These calculated values have been blurred a little, so none is exact.

For the Cu(C) alloy at 700 K, the grain-boundary segregation free energy ΔG_seg expected from approximate r2SCAN is -0.7 eV.
[approximate r2SCAN+rVV10 with HSE06 band edges] The ΔEv (GaSb relative to Cu₂ZnSiTe₄) for F-43m GaSb(100) on I-42m Cu2ZnSiTe4(001) is 1.0 eV.
The value we adopt for the approximate r2SCAN+rVV10 with HSE06 band edges ΔEc (PdS₂ relative to Ca₂SnO₄) of Pbca PdS2(001) on Pbam Ca2SnO4(010) is -1.3 eV.
The approximate HSE06 complex binding energy for neutral pair from neutral constituents (energy released on pairing) for the phosphorus–manganese complex (P(N)–Mn(Ga)) in GaN (gallium nitride) is about 0.08 eV.
The table lists the approximate dielectric-dependent hybrid + spin-orbit coupling ΔEv (Ba₀.₅Sr₀.₅TiO₃ relative to K₀.₅Ag₀.₅NbO₃) for the Ba₀.₅Sr₀.₅TiO₃/K₀.₅Ag₀.₅NbO₃ heterojunction (substrate: SrTiO₃(001)) as about -0.24 eV.
Going by approximate r2SCAN with HSE06 band edges, the Schottky barrier to the valence band for the O-terminated diamond (001)–PdZn interface (remark: this method failed its lab check) should be about 2.70 eV.
With approximate HSE06, the complex binding energy for neutral pair from neutral constituents (energy released on pairing) for Si on Ge's site next to a vacancy of Ge in diamond-cubic Ge (Fd-3m) is about -0.2 eV.
The ΔE_seg per defect for the S-doped Cu Σ9(114) grain boundary (S replacing Cu at the open site), according to approximate r2SCAN (VASP, on a learned potential's structure, cutoff ev: 450, mesh ang: 45), is 0.0 eV.
For a system consisting of Cu as an interstitial at the interface of Ge on Si0.25Ge0.75(001) (1.59×10¹⁴ per cm²) (remark: another sort of site lies lower; the alloy is an ordered stand-in), the approximate HSE06 interstitial site energy in the bulk-like region of Ge, referenced to the main interfacial site is 0.09 eV.
For the magnesium–vacancy pair moving on the platinum sublattice in Pt, the activation energy for diffusion expected from approximate r2SCAN is about 1.60 eV.
Turning to the hydrogen–nitrogen complex (Hᵢ–N(O)) in rutile GeO₂ (No. 136) (remark: N_O–H_i(+6) can rearrange into a lower defect; N_O–H_i(+6) may not be converged; the host may rearrange around N_O–H_i(+6)), the approximate HSE06 metastable ε(+6/+5) − Ev amounts to 0.4 eV.
With exchange and correlation described by approximate HSE06, the complex binding energy for neutral pair from neutral constituents (energy released on pairing) for the phosphorus–chlorine complex (P(S)–Cl(S)) in 2H-MoS₂ is 1.5 eV.
The approximate r2SCAN+rVV10 separation work for the Os (0001)/ZrN (001) interface is 3.4 J/m2.
The approximate HSE06 data give the ε(+6/+4) − Ev for the zirconium–carbon complex (Zr(Hf)–C(O)) in monoclinic HfO₂ (remark: C_O–Zr_Hf(+6) has rearranged away from the named sites; C_O–Zr_Hf(+6) may not be converged) as about 1.79 eV.
We report the approximate HSE06 metastable Ec − ε(+2/+1) for the vacancy–sulfur complex (V(Hf)–S(O)) in monoclinic HfO₂ (No. 14) (remark: S_O–v_Hf can rearrange into a lower defect) as 1.40 eV.
